ML estimates for known or invented materials (not calculations)

Compound & Symmetry & Functional & Remark & Result \\
\hline
CaHo2Sc2 & P4/mbm, #127 & ML-r2SCAN meta-GGA & 4f levels left out & estimated E_g 0.00 eV \\
fcc Cu(111)/cuprite Cu2O(111) & - & ML-r²SCAN+rVV10 with HSE06 band edges & this method failed a lab check & E_c − E_F at the interface 0.87 eV \\